These calculated values have been blurred a little, so none is exact.

If approximate r²SCAN is used for diffusion of interstitial W in monoclinic ZrO₂ (q = +6) (remark: r2SCAN's barrier changed by -0.81 eV from the smaller supercell to the larger, so it may not be converged in the cell's size; The r2SCAN search in 96 sites also met a path whose top is at only about 2.0 eV), the resulting migration barrier (along [1 0 1]) is about 2.12 eV.
This section concerns Sn replacing Al or In at the interface of In₀.₅Al₀.₅As grown on InP(001) (incorporated dose: 1.43x10^14 at/cm2), whose segregation energy (from the interior of In0.5Al0.5As) in approximate r²SCAN is about 0.00 eV.
In the approximate r²SCAN description of NbTi in contact with SiO₂ (remark: a learned potential made the glass), the unrelaxed work of separation is 3.06 J/m².
Note that the approximate HSE06 with spin–orbit coupling shift of the electron barrier for the boron impurity occupying silicon site 1 in plane 2, surrounded by 4 Si, at an amorphous Co₀.₅₀Si₀.₅₀ contact on silicon (sample 3) is about 0.4 eV.
According to approximate dielectric-dependent hybrid with spin–orbit coupling, the hole barrier from the first layer into the second for the LaAlₓSc₁₋ₓO₃ (x = 0.75)/PbZrₓGe₁₋ₓO₃ (x = 0.25) heterojunction, pseudomorphic on LaAl₀.₇₅Sc₀.₂₅O₃(001) equals about -1.2 eV.
We consider the In–N complex (InZn–NO) in wurtzite ZnO (P6₃mc), for which the approximate PBE0 transition level above valence band (+1/0) is 1.55 eV.
[approximate r²SCAN] The energy relative to the main interface site (as an interstitial, in the interior of Si) for the copper interstitial defect at the interface formed by GaP on the (001) face of silicon (incorporated dose: 1.69x10^14 at/cm2) is about 0.0 eV.
Based on approximate HSE, the migration barrier (at least along [0 0 1]) for diffusion of interstitial As in α-quartz GeO₂ (q = -1) is estimated at 1.54 eV.
